Formula & Symmetry & System & Functional & Remark & Result \\
\hline
Bi$_{16}$Sb$_2$Te$_5$ & R$\bar{3}$ & - & ML-r²SCAN+rVV10 & - & E$_{form}$ -0.08 eV per atom \\
Zr6Nb3Zn3CuSi6 & R-3m & - & ML-r2SCAN & - & modulus of rigidity 93 GPa \\
Fe$_5$Ir & Cmmm & (151) face & ML-r²SCAN+rVV10 & - & work function 4.37 eV \\
BaNiIn$_3$ & Cmcm & - & ML-r2SCAN & - & unscreened plasma frequency 3.71 eV \\
Ta$_2$NiAl$_3$ & P6$_3$/mmc & - & ML-r2SCAN & - & E$_{form}$ -0.51 eV per atom \\
Li$_2$Cd$_5$P$_4$ & P$\bar{4}$2m & - & ML-r2SCAN & - & estimated bandgap 0.64 eV \\
amorphous Ta78Sr14Lu8 oxide & - & - & ML-r²SCAN+rVV10 & a learned potential made the glass & density 7.43 g/cm^3 \\
SiGe(001) covered by Sm & - & - & ML-r2SCAN & - & interfacial energy σ -2.38 J/m2 \\
Sr$_3$YRhO$_6$ & R$\bar{3}$c & strontium vacancy migration, ion charge: 2, path: the easiest & ML-HSE06 on a learned potential's paths & - & diffusion barrier 1.62 eV \\
orthorhombic FeAs$_2$(010)/orthorhombic CsO(011) interface & - & - & ML-r²SCAN+rVV10 with HSE06 band edges & - & VBM of FeAs$_2$ relative to CsO -0.18 eV \\
a-Ta$_{44}$La$_{33}$H$_{23}$ (mass density 1.946 g cm⁻³) & - & - & ML-r²SCAN+rVV10 & a learned potential made the glass & formation energy 0.04 eV per atom \\
Cs$_4$IrO$_4$ & C2/m & - & ML-r2SCAN & - & average electron effective mass 11.6 m_e \\
Zn$_2$P$_2$S$_6$ & P2$_1$/c & vacant phosphorus site, under the most favorable growth conditions for the defect & ML-r²SCAN with HSE06 band edges & further charges may be stable & formation energy for E$_F$ in the middle of the band gap 2.12 eV \\
Mg$_4$Bi$_6$O$_{13}$ & I$\bar{4}$3m & - & ML-r2SCAN & without LO-TO splitting & highest Γ-point phonon frequency 692 cm-1 \\
Ba3ZnPtO6 & R-3c & N on O's site & ML-r²SCAN with HSE06 band edges & further charges may be stable & E(−/0) - E$_{VBM}$ 1.90 eV \\
Sr$_2$Mn$_3$(HPSe$_4$)$_2$(PSe$_4$)$_2$ & P2$_1$/c & (100) face, from the bulk band edges & ML-r²SCAN+U & - & ionization energy 5.48 eV \\
TiMo3 & Immm & (121) surface & ML-r2SCAN & - & work function 4.05 eV \\
Zr & P6$_3$/mmc & Ba as a dilute alloying solute & ML-r2SCAN & - & heat of solution with respect to the pure elemental solute 2.42 eV \\
crystalline TaWC$_2$ gate electrode on amorphous ZrO$_2$, interfacial oxygen 2 nm⁻² & - & - & ML-r2SCAN & a learned potential made the glass; this method failed a lab check & EWF 4.62 eV \\
NaYS2 & R-3m & (10-11) surface & ML-r²SCAN+rVV10 & - & surface energy 0.83 J/m2 \\
La9Mg3Ta6C4N2 & I-4m2 & - & ML-r2SCAN & - & bulk modulus B$_0$ 78 GPa \\
MgSm2O4 & P-3 & - & ML-r2SCAN & 4f levels left out & estimated bandgap 4.16 eV \\
V$_3$O & P4$_2$/mnm & (113) face & ML-r2SCAN & - & surface energy 2.20 J/m2 \\
zircon-type HoVO$_4$ & - & (001) face, from the bulk band edges & ML-r2SCAN & 4f levels left out & ionization energy 7.92 eV \\
CuCa$_2$GaS$_4$ & P4$_3$22 & - & ML-DD-RSH-CAM with spin-orbit coupling & - & estimated bandgap 3.46 eV \\
interface of GaP$_{0.3125}$As$_{0.6875}$ with In$_{0.125}$Ga$_{0.875}$As$_{0.3125}$P$_{0.6875}$ grown on GaAs(001) & - & - & ML-HSE06 + SOC & this method failed a lab check & CBM of In$_{0.125}$Ga$_{0.875}$As$_{0.3125}$P$_{0.6875}$ relative to GaAs$_{0.6875}$P$_{0.3125}$ 0.06 eV \\
rhombohedral Al$_4$C$_3$(0001)/rhombohedral Ba$_2$NF(10$\bar{1}$4) interface & - & - & ML-r²SCAN+rVV10 & this method failed a lab check & work of separation 1.11 J/m2 \\
FrAc$_2$SbTe$_2$ & Cm & - & ML-r2SCAN & - & modulus of rigidity 16.7 GPa \\
Ge$_2$SiAs$_3$ & P$\bar{3}$m1 & - & ML-r²SCAN+rVV10 & - & estimated bandgap 0.44 eV \\
Sn$_2$C & P3m1 & neutral vacant tin site, Sn-rich & ML-r2SCAN & - & formation enthalpy 1.50 eV \\
Pb(100)–ML α-In$_2$Se$_3$ (tetrahedral In down) interface & - & - & ML-r²SCAN+rVV10 & - & unrelaxed work of adhesion 0.28 J/m2 \\
CaNi7O8 & Cm & Al on Ca's site & ML-r²SCAN with HSE06 band edges & further charges may be stable & E(0/+) - E$_{VBM}$ 3.20 eV \\